* a-Ti0.7Ca0.3O1.7/WSe2 monolayer interface: ML-r2SCAN with hybrid band edges (remark: a learned potential made the glass; this method failed a lab check) electron barrier 0.73 eV
* Ag1 O9 P3 in C222_1, No. 20: ML-r2SCAN+U bulk modulus 53 GPa
* As1 Be2 Ge2 P3 in C2, No. 5, Al_{Ge} defect: ML-r2SCAN with HSE06 band edges (remark: further charges may be stable) transition level above valence band (0/-1) 0.03 eV
* amorphous SiO2/HfO2 with an oxide layer of 50% Ba and 50% Sr: ML-DFT-r2SCAN (remark: a learned potential made the glass; this method failed a lab check; the HfO2 is largely crystalline) threshold shift -1.289 V
* Pd14AgSn in P4/mmm, (113) surface: ML-DFT-r2SCAN work function 5.01 eV
* NbO(VO4) in P4/n: ML-HSE06, on the structure from r2SCAN+U+rVV10 electronic permittivity 4.78
* Be6 C4 Si1 in P-4m2, No. 115, (001) facet: ML-DFT-r2SCAN ionization energy 3.47 eV
* GaP0.6875Sb0.3125/GaAs0.625P0.375 on GaAs(110): ML-HSE06+SOC (remark: this method failed a lab check) electron barrier from the first layer into the second -0.18 eV
* Be3 Mg1 O4 in P6_3mc, No. 186: ML-HSE06 with spin-orbit coupling where it matters, averaged at 300 K, over all directions mean hole mass in HSE06 2.24 mₑ
* Co1 In1 Mg1 O4 in Pbam, No. 55: ML-r2SCAN+U hole mass 4.0 m_e
* Fe3 N4 O4 W4 in P2_1/c, No. 14: ML-DFT-r2SCAN shear modulus 114 GPa
* As1 Cd1 Ge1 P1 in I2_12_12_1, No. 24, Co_{Cd} defect, growth conditions giving the lowest defect formation energy: ML-r2SCAN with HSE06 band edges (remark: further charges may be stable) formation energy with Fermi level in mid gap 1.46 eV
* crystalline SbN on an a-Al2O3 substrate: ML-DFT-r2SCAN (remark: a learned potential made the glass) unrelaxed work of separation 0.85 J/m²
* As1 Bi2 S2 in C2/m, No. 12, calculated at 300 K: ML-r2SCAN+rVV10 isotopically pure lattice thermal conductivity 2.10 W/(m K)
* Na2V3O8 in P4bm: ML-HSE06, on the structure from r2SCAN+U electronic permittivity 3.29
* Sr2Sb in P-3m1: ML-r2SCAN+D4 bulk modulus 19.7 GPa